Learned estimates of DFT results for materials that may not exist

Task: estimate the ML-r²SCAN result for tetragonal Cu1 O4 Y6(101) (I4/mmm).
Answer: WF 2.87 eV